AsSSc2 (space group P4/mmm) by ML-r2SCAN+rVV10 → reflectivity at 633 nm 24.4 %